Estimates for ideal, clean interfaces

Formula  Method  Remark  Result
W(111) (Im-3m) grown on CdSe(111)A (F-43m)  estimated r2SCAN+rVV10  this method failed a lab check: work of separation  work of interfacial separation 2.26 J m⁻²
Pnnm Pd2B(101) on Pmc21 ScAlN2(100) [wurtzite (11-20)]  estimated r2SCAN+rVV10  this method failed a lab check: work of separation  work of interfacial separation 2.05 J m⁻²
Cu₃Ge(100) (Pmmn) grown on Na₂HgO₂(110) (I4/mmm)  estimated r2SCAN+rVV10  this method failed a lab check: work of separation  work of interfacial separation 0.79 J m⁻²
CdUO₄(010) (Cmmm) grown on AgCd₂GaS₄(100) (Pmn2₁)  estimated r2SCAN+rVV10  -  work of interfacial separation 0.72 J m⁻²
Sm(0001) (P6₃/mmc) grown on AuSn₄(001) (Ccce)  estimated r2SCAN+rVV10  -  work of interfacial separation 2.41 J m⁻²
Fdd2 Ag2O3(010) on R-3m RbLaO2(10-14)  estimated r2SCAN+rVV10  -  work of interfacial separation 1.66 J m⁻²
TaAs(001) (I4₁md) grown on YB₄(001) (P4/mbm)  estimated r2SCAN+rVV10  -  work of interfacial separation 3.29 J m⁻²
Ta₂N(0001) (P-31m) grown on CdF₂(111) (Fm-3m)  estimated r2SCAN+rVV10  this method failed a lab check: work of separation  work of interfacial separation 2.43 J m⁻²
Ti(10-11) (P6₃/mmc) grown on Nb₃Sn(100) (Pm-3n)  estimated r2SCAN+rVV10  -  work of interfacial separation 4.28 J m⁻²
Pnma SrH2(001) on Pnma CuSbS2(001)  estimated r2SCAN+rVV10  -  work of interfacial separation 1.28 J m⁻²
AgCu₂PS₄(110) (Pmn2₁) grown on PtS(110) (P4₂/mmc)  estimated r2SCAN+rVV10  -  work of interfacial separation 0.78 J m⁻²
NbGa₃(001) (I4/mmm) grown on YIr₂(100) (Fd-3m)  estimated r2SCAN+rVV10  -  work of interfacial separation 4.05 J m⁻²
HfSi(110) (Pnma) grown on GaP(110) (F-43m)  estimated r2SCAN+rVV10  this method failed a lab check: work of separation  work of interfacial separation 1.7 J m⁻²
Hf(0001) in contact with baddeleyite-type HfO₂(001)  estimated r2SCAN+rVV10  this method failed a lab check: a work of adhesion's change between two substrates  work of separation (WoS) 2.63 J m⁻²
Ti₃AlC₂(0001) (P6₃/mmc) grown on TiSb₂(101) (I4/mcm)  estimated r2SCAN+rVV10  -  work of interfacial separation 3.32 J m⁻²
Pb(001) in contact with CaF₂(110)  estimated r2SCAN+rVV10  this method failed a lab check: a work of adhesion's change between two substrates  work of separation (WoS) 0.3 J m⁻²
YPd₃(110) (Pm-3m) grown on BaSnO₃(110) (Pm-3m)  estimated r2SCAN+rVV10  this method failed a lab check: work of separation  work of interfacial separation 2.28 J m⁻²
R-3c AlF3(0001) on R-3c IrF3(0001)  estimated r2SCAN+rVV10  -  work of interfacial separation 0.76 J m⁻²
Pd(001) in contact with WB(110)  estimated r2SCAN+rVV10  this method has passed no lab check, and failed one on pairs that react  work of separation (WoS) 4.14 J m⁻²
NbTe₂(10-1) (C2/m) grown on LaN(100) (Fm-3m)  estimated r2SCAN+rVV10  this method failed a lab check: work of separation  work of interfacial separation 0.61 J m⁻²
Pd(001) on Hf-ended SrHfO3(010) (orthorhombic perovskite structure)  estimated r2SCAN+rVV10  this method failed a lab check: a work of adhesion's change between two substrates  work of separation (WoS) 1.49 J m⁻²
P4/mcc TaTe4(100) on P4/nmm LaOF(101)  estimated r2SCAN+rVV10  this method failed a lab check: work of separation  work of interfacial separation 0.37 J m⁻²
BaNb₄O₆(001) (P4/mmm) grown on CoSi(100) (P2₁3)  estimated r2SCAN+rVV10  -  work of interfacial separation 2.14 J m⁻²
Pb(100) (Fm-3m) grown on Na₄OI₂(001) (I4/mmm)  estimated r2SCAN+rVV10  this method failed a lab check: work of separation  work of interfacial separation 0.26 J m⁻²
PtSi(011) (Pnma) grown on Sr₄As₂O(110) (I4/mmm)  estimated r2SCAN+rVV10  this method failed a lab check: work of separation  work of interfacial separation 1.22 J m⁻²
P6/mmm ScB2(11-20) on I4/mcm Co2B(211)  estimated r2SCAN+rVV10  -  work of interfacial separation 4.16 J m⁻²
Zn(0001) on Si-ended Mo3Si(110) (A15 structure)  estimated r2SCAN+rVV10  this method has passed no lab check, and failed one on pairs that react  work of separation (WoS) 1.88 J m⁻²
Pt₂Ge(10-11) (P-62m) grown on CoPt(100) (P4/mmm)  estimated r2SCAN+rVV10  -  work of interfacial separation 3.66 J m⁻²
TiTc(100) (Pm-3m) grown on DyH₂(111) (Fm-3m)  estimated r2SCAN+rVV10  -  work of interfacial separation 2.7 J m⁻²
OsSb₂(110) (Pnnm) grown on CaSnO₃(10-14) (R-3)  estimated r2SCAN+rVV10  -  work of interfacial separation 0.73 J m⁻²
NiSb(10-11) (P6₃/mmc) grown on NbB₂(11-20) (P6/mmm)  estimated r2SCAN+rVV10  -  work of interfacial separation 3.46 J m⁻²
Ho(10-10) (P6₃/mmc) grown on FeP₂(001) (Pnnm)  estimated r2SCAN+rVV10  this method failed a lab check: work of separation  work of interfacial separation 3.76 J m⁻²